Estimated by a model fitted to DFT

Task: estimate the ML-predicted r2SCAN+rVV10 result for Zr(0001) on LiGaO2(010) (β-NaFeO2 structure) (remark: this method failed a lab check: a work of adhesion's change between two substrates).
Answer: W_sep 3.38 J/m^2